Ca<sub>2</sub>CdCl<sub>6</sub> (space group #162), temperature: 300 by ML-r²SCAN+rVV10 -> isotope-pure κ<sub>ph</sub> at room temperature, averaged over directions (BTE, r2SCAN) 1.7 W/m-K
AlSe<sub>2</sub> (space group #14) by ML-r²SCAN+rVV10 -> isotope-pure κ<sub>ph</sub> at room temperature, averaged over directions (BTE, r2SCAN) 4 W/m-K